Machine-learning estimates, not calculations

Task: estimate the ML-predicted DFT-r2SCAN result for interstitial Se diffusion in HfO₂ (hafnium dioxide) (Pca2₁) (polar orthorhombic, net charge +6).
Answer: migration barrier 2.46 eV

Task: estimate the ML-DFT-r2SCAN result for vacancy-assisted diffusion of substitutional Bi on C sites in SiC (carborundum) (F4̄3m) (3C, doubly negative).
Answer: migration barrier 4.67 eV

Q: What does ML-DFT-r2SCAN give for interstitial Mg diffusion in ZrO₂ (zirconium oxide) (P4₂/nmc) (tetragonal, doubly positive)?
A: The migration barrier is 2.08 eV.

Q: What does ML-DFT-r2SCAN give for interstitial Sr diffusion in SnO₂ (tin(IV) oxide) (P4₂/mnm) (rutile, doubly positive)?
A: The migration barrier is 0.91 eV.

Task: estimate the ML-predicted DFT-r2SCAN result for Cu migration by the interstitial mechanism in SiO2 (P3221) (α-quartz, charge +2).
Answer: migration barrier 0.15 eV